Throughout this document, values are a machine-learned model's estimates of what the named functional would produce, not calculations or measurements. Some random noise has been added.

Entry for N on O's site next to interstitial Fe in ZrSiO4 (I41/amd): ML-estimated HSE06 hybrid DFT E_b (neutral defects, energy released on pairing) = about 4.5 eV.
For the binding energy (isolated defects minus complex) for neutral defects of the N-N pair (N_i–N_i) in baddeleyite (ZrO2), ML-estimated HSE06 hybrid DFT yields 3.3 eV.
Question: For a pair made of hafnium at an interstitial site and the oxygen vacancy in anatase TiO2, what is the binding energy of the complex (neutral defects, positive means attraction) in ML-estimated HSE06 hybrid DFT? Answer: about -0.51 eV.
If ML-estimated HSE06 hybrid DFT is used for a substitutional carbon impurity at the yttrium site neighboring an aluminum interstitial in C-type Y2O3, the resulting association energy for neutral defects (positive means attraction) is about 4.78 eV.
The ML-estimated HSE06 hybrid DFT data give the binding energy for neutral defects (> 0 is attractive) for the Ta_i-Sb_Ga complex in gallium phosphide as 0.8 eV.
The ML-estimated HSE06 hybrid DFT number for the E<sub>bind</sub> for neutral pair from neutral constituents (> 0 is attractive) of C on O's site next to interstitial Al in MgO (Fm-3m) is 8.0 eV.
Within ML-estimated HSE06 hybrid DFT, the binding energy for neutral defects (positive = bound) for the Y–C complex ($\mathrm{Y_{Al}}$–$\mathrm{C_{i}}$) in AlN comes to 0.36 eV.
The ML-estimated HSE06 hybrid DFT binding energy (positive if they attract) (between neutral defects) for a vacancy–H defect pair (Va_La–H_O) in A-La2O3 is 0.7 eV.
System: a complex of As substituting for S and Ga substituting for Mo in molybdenite (MoS2) (P63/mmc); functional: ML-estimated HSE06 hybrid DFT; binding energy Eb (energy cost of separating the pair) for neutral pair from neutral constituents: about 0.3 eV.
For the binding energy (positive if they attract) (between neutral defects) of a substitutional Mn impurity at the Hf site neighboring a substitutional Pd impurity at the Hf site in HfSiO$_{4}$ (#141), ML-estimated HSE06 hybrid DFT yields 1.5 eV.
The binding energy (positive if they attract) (between neutral defects) obtained with ML-estimated HSE06 hybrid DFT for B on Hf's site next to interstitial Pd in monoclinic HfO2 (P21/c) is 5.4 eV.
The binding energy (positive if they attract) (between neutral defects) that ML-estimated HSE06 hybrid DFT assigns to O on As's site next to interstitial Na in zinc-blende GaAs (F-43m) is 1.2 eV.
Here the pair binding strength (energy by which the neutral pair lies below its separate neutral constituents) for a pair of adjacent defects in monolayer MoSe2 comprising Nb occupying one Mo site and Si at a site normally held by Se is given by ML-estimated HSE06 hybrid DFT as about 0.31 eV.
Q: What is the ML-estimated HSE06 hybrid DFT pairing energy (> 0 is attractive) for neutral pair from neutral constituents for a nearest-neighbor Moᵢ–Sn_Hf pair in monoclinic hafnium oxide? A: 1.15 eV.
Method: ML-estimated HSE06 hybrid DFT; property: pairing energy (energy cost of separating the pair) for neutral pair from neutral constituents; structure: Ca on Al's site next to interstitial Co in rhombohedral LaAlO3 (R-3c); value: 4.34 eV.
